Approximate values from a learned model for real and hypothetical materials (not first-principles results).

Q: What does ML-r2SCAN with HSE06 band edges give for a N-for-Se substitution in Na₁₄Mn₂Se₉ in P3̄, #147 (remark: further charges may be stable)?
A: The E(0/-1) - E_VBM is 1.63 eV.

Task: estimate the ML-DFT-HSE06 result for a Nb-for-Zr substitution in ZrF₄ (zirconium tetrafluoride) in P2₁/c, #14 (remark: further charges may be stable).
Answer: E(0/-1) - E_VBM 7.61 eV

Q: What does ML-r2SCAN with HSE06 band edges give for an As-for-S substitution in NaCuZnSiS₄ in I4̄, #82 (remark: further charges may be stable)?
A: The E(0/-1) - E_VBM is 1.47 eV.

Task: estimate the ML-DD-RSH-CAM result for an Al self-interstitial in Ag₂AlBO₄ in P2₁/c, #14 (remark: further charges may be stable).
Answer: E(0/-1) - E_VBM 3.79 eV

Task: estimate the ML-DD-RSH-CAM result for a Ca-on-Pd antisite in CaPdO₃ in P6₃22, #182 (remark: further charges may be stable).
Answer: E(0/-1) - E_VBM 1.38 eV

Q: What does ML-r2SCAN with HSE06 band edges give for a Ca-on-Ga antisite in Ca₂GaAsN₄ in Pmn2₁, #31 (remark: further charges may be stable)?
A: The E(0/-1) - E_VBM is 0.69 eV.

Q: What does ML-DFT-HSE06 give for Al on Mg's site in MgSnAs2 in I-42d (remark: further charges may be stable)?
A: The E(0/-1) - E_VBM is 1.57 eV.

Q: What does ML-DFT-HSE06 give for an O-for-N substitution in Sr₃Co(CN)₃ in P6₃/m, #176 (remark: further charges may be stable)?
A: The E(0/-1) - E_VBM is 1.28 eV.

Q: What does ML-DFT-HSE06 give for a vacant O site in ZrO₂ (zirconia) in P2₁/c, #14 (remark: further charges may be stable)?
A: The E(0/-1) - E_VBM is 5.02 eV.

Q: What does ML-DFT-HSE06 give for a C-for-N substitution in SrSiN₂ in P2₁/c, #14 (remark: further charges may be stable)?
A: The E(0/-1) - E_VBM is 1.41 eV.

Task: estimate the ML-DD-RSH-CAM result for O on F's site in GaF3 in Pnma (remark: further charges may be stable).
Answer: E(0/-1) - E_VBM 7.66 eV

Q: What does ML-DD-RSH-CAM give for a Te-for-Se substitution in wurtz-stannite Cu₂CdSiSe₄ (remark: further charges may be stable)?
A: The E(0/-1) - E_VBM is 2.21 eV.

Task: estimate the ML-DFT-HSE06 result for a N-for-O substitution in BaAl₂(P₂O₇)₂ in P1̄, #2 (remark: further charges may be stable).
Answer: E(0/-1) - E_VBM 3.09 eV

Q: What does ML-r2SCAN+rVV10 with HSE06 band edges give for a Li-for-Ca substitution in BaCa₅Te₆ in C2/m, #12 (remark: further charges may be stable)?
A: The E(0/-1) - E_VBM is 0.12 eV.

Task: estimate the ML-r2SCAN with HSE06 band edges result for a Se-on-Zn antisite in MgBe₂Zn₃Se₆ in P4/mmm, #123 (remark: further charges may be stable).
Answer: E(0/-1) - E_VBM 1.52 eV

Task: estimate the ML-r2SCAN with HSE06 band edges result for W on Ta's site in Sr2DyTaO6 in P21/c (remark: further charges may be stable; 4f levels left out).
Answer: E(0/-1) - E_VBM 4.55 eV